rhombohedral SSb2Te2 (0001) [R-3m] / ML-r2SCAN+rVV10 / ionization potential (IP) 4.95 eV